Estimates, from a fitted model

# ML-estimated static dielectric constant; ML-estimated incompressibility [GPa]; ML-estimated band gap [electronvolts]; ML-estimated point of fusion [kelvins]; ML-estimated Debye temperature Θ_D [K]
Ba2Co6O21Te2: 10.3 61 1.6 1126 336
CuLa2O6Sn: 20.0 141 2.0 1998 386
RbPb2OF3: 17.5 22.9 3.8 836 163
LaGdTe3O12: 13.4 111 3.6 1489 362
Gd2O7PSc: 15.1 144 5.8 2082 459
Ca3Li6Nb2O11: 16.8 98 4.3 1862 562
Ca0.59Sm1.41MnI4: 10.0 23.0 1.8 993 140
GeNiO7P2: 6.8 84 4.4 1309 522
MgBrF: 6.2 39.6 7.3 1129 312
Sr2NbInLa0.036Cl0.363O5.687 (Fm-3m): 27.5 136 3.6 2102 428
Sr5Ta3.73Nb0.27O15: 34.7 129 4.3 2000 387
ErO12Y7: 12.2 148 5.6 2554 472
niobium dioxide chloride (NbO2Cl): 22.6 35.1 3.0 1163 307
AsBa2O6Sm: 19.1 138 4.5 2080 438
Cs2Pd0.5Pt0.5Br6: 6.1 12.0 1.5 739 114
Dy0.5Gd1.5O3: 14.1 138 5.2 2550 372
O8Si3Ti: 7.2 65 4.7 1430 572
Sr2MgSi2S7: 9.0 47.4 4.0 1358 316
CoO4Ru2: 12.7 201 1.0 1653 418
Ca5Ta2Nb2O15: 34.0 136 4.0 2128 486
Cd3Cu3O10Ti2: 16.9 138 2.2 1464 403
BaGe2In2O8: 10.4 83 3.8 1739 332
BaEr2Ge3S10: 12.1 43.9 2.7 1291 261
Hg0.9Cd0.1O (Pnma): 10.6 53 2.1 858 149